Within ML-r2SCAN, Ti6Ga2N (P-3m1) is found to have an E_coh with spin-orbit coupling of 5.04 eV atom⁻¹.
Sr2Ir3AuSn4 (P-4m2) was studied in ML-r2SCAN, where its intensity reflection coefficient at 633 nm equals 58.7 %.
As2TeO6 (P21/c) was studied in ML-r2SCAN, where its r2SCAN band gap before spin-orbit correction equals 3.44 eV.
MnMgAl3 (P3m1) was studied in ML-r2SCAN, where its density of states at the Fermi level equals 0.334 per eV per atom.
Within ML-r2SCAN+rVV10, CaSnSbAs (I212121) (absolute temperature 300 K) is found to have a heat-capacity-weighted relative anharmonic linewidth (% of phonon frequency) of 3.72.
Within ML-r2SCAN + spin-orbit coupling, Cs2K3InCu2Cl10 (P-1) is found to have a valence-band spin-splitting coefficient α of 0.0000 eV Å.
HfPdAg (P4/nmm) was studied in ML-r2SCAN, where its estimated Eg^SOC equals 0.00 eV.
Within ML-r2SCAN+rVV10 shifted to the HSE06 gap, La15Er2Ge2H30C15O16 (P-1) is found to have a threshold energy for direct absorption of 1 per micrometer of 1.90 eV.
BaNiCoZn (P4/nmm) was studied in ML-r2SCAN, where its interband ε2 at 1 eV equals 25.8.
Within ML-r2SCAN+rVV10, Sc3O2S (P-3m1) is found to have a density of states at the Fermi level of 0.469 per eV per atom.
Cs3Tl3BaBr8 (R-3m) was studied in ML-r2SCAN+rVV10 shifted to the HSE06 gap, where its threshold energy for direct absorption of 1 per micrometer equals 4.71 eV.
Within ML-r2SCAN, Sr2IrZn7 (P-4m2) is found to have a Weiss constant θ of 76 K.